| Compound | Space group | System | Functional | Result |
|---|---|---|---|---|
| Ca8Bi5At | I-4, no. 82 | - | ML-DFT-r2SCAN | r2SCAN Eg w/o SOC 1.19 eV |
| RhSi3Sb3 | P2_1, no. 4 | (001) surface plane, from the bulk band edges | ML-DFT-HSE06 | electron affinity χ 4.15 eV |